Approximate values from a learned model for materials that may not exist.

## Ba<sub>21</sub>La<sub>3</sub>Sb<sub>16</sub>Pd<sub>8</sub> (space group Pnma, No. 62), (010) surface, from the bulk band edges
ML-DFT-HSE06 results
IP: 3.18 eV

## K3Si9B36C (space group R3m), B and Si on each other's sites, charge: 0
ML-DFT-r2SCAN results
close anti-site pair energy: 1.66 eV

## P-3m1 ZrSe<sub>2</sub>(0001)/I-42d ZnGeAs<sub>2</sub>(110) heterojunction
ML-r²SCAN+rVV10 with HSE06 band edges results
hole barrier from ZrSe<sub>2</sub> into ZnGeAs<sub>2</sub>: -0.55 eV

## intermetallic Ti<sub>2</sub>NbIr (space group Ama2, No. 40)
ML-DFT-r2SCAN results
formation energy: -0.59 eV per atom

## BaMnBiF8 (space group I212121)
ML-DFT-HSE06 results
predicted energy band gap: 3.74 eV

## Sr(001) coating on SrO-ended SrTiO<sub>3</sub>(001) (cubic perovskite structure)
ML-r²SCAN+rVV10 results
remark: this method failed a lab check
work of separation: 1.06 J m-2

## Na<sub>2</sub>InF<sub>5</sub> (sodium indium fluoride) (space group Cmcm, No. 63)
ML-DFT-r2SCAN results
hole effective mass: 6.9 m_0

## non-crystalline Ge<sub>31</sub>Sb<sub>10</sub>Se<sub>59</sub>
an ML model of a learned potential results
density ρ: 4.58 g/cm^3